# A fitted model's guesses

When RbMgInBr6 (P312) is calculated with ML-r2SCAN+rVV10, the ΔHf is -1.46 eV per atom.
We ran ML-r2SCAN+D3 on amorphous As20La13Te48Se19 (remark: a learned potential made the glass) and found that its estimated Eg (without band tails) is 1.26 eV.
When calcium vacancy hopping in Ca2Si (dicalcium silicide) (Fm-3m) (ion charge: 2, path: the easiest) is calculated with ML-r2SCAN on a learned potential's paths, the barrier height for migration is 0.52 eV.
We ran ML-HSE06 hybrid DFT on a PbSnAt4(1 1 1) slab (P2/m) (from the bulk band edges) and found that its ionisation energy is 5.70 eV.
We ran ML-r2SCAN meta-GGA on Ba3BeO4 (Cmmm) (remark: without LO-TO splitting) and found that its maximum zone-center phonon frequency (no LO-TO splitting) is 795 1/cm.
We ran ML-r2SCAN+rVV10 on Cs4CdBi2 (R-3m) (at 300 K) and found that its lattice thermal conductivity κl in the absence of isotopic disorder is 0.45 W m⁻¹ K⁻¹.
When the (1 2 1) surface plane of Hg(ClO3)(OH) (Pbcm) is calculated with an ML model of the study of adsorption in HSE06+D4 (starting from r2SCAN's structures), the ΔE_ads of H (HSE06-D4) is 0.23 eV.
We ran ML-r2SCAN meta-GGA on amorphous Ge-Sb-Te-Se (22 at.% Sb, 15 at.% Te and 15 at.% Se, balance Ge) (remark: a learned potential made the glass) and found that its zero-frequency dielectric constant is 29.2.
We ran ML-HSE06 hybrid DFT on a Zn_{Ag} center in AgZn2GaS4 (I-42m) (remark: further charges may be stable) and found that its transition level ε(+/0) measured from the VBM is 2.70 eV.
When amorphous Fe-Co-P-In (29 at.% Co, 26 at.% P and 4 at.% In, balance Fe) is calculated with ML-r2SCAN meta-GGA (remark: a learned potential made the glass; the modulus is about 15% above a fully relaxed glass's), the Young modulus is 150 GPa.
We ran ML-r2SCAN+rVV10 on amorphous Nb-Ge-O (cation ratio Nb:Ge = 81:19) (remark: a learned potential made the glass) and found that its Young modulus is 62 GPa.
We ran ML-r2SCAN+rVV10 with HSE06 band edges on monolayer SnO on Td-MoTe2 (remark: this method failed a lab check) and found that its n-type SBH is 2.51 eV.
When Pnma SnSe(100) on P63/mmc WS2(0001) is calculated with ML-r2SCAN+rVV10 with HSE06 band edges, the valence band step from WS2 to SnSe is 0.69 eV.
We ran an ML model of the study of adsorption in HSE06+D4 (starting from r2SCAN's structures) on a BaLaY2Fe4Si4(1 0 1) slab (P4/nmm) and found that its ΔE_ads of H (HSE06-D4) is -0.95 eV.
When a SrPdGeO5(1 1 0) slab (C2/c) (from the bulk band edges) is calculated with ML-HSE06 hybrid DFT, the ionisation energy is 7.21 eV.
When amorphous Al47Y40Hf13 oxide is calculated with ML-r2SCAN+rVV10 (remark: a learned potential made the glass), the energy of formation is -3.57 eV per atom.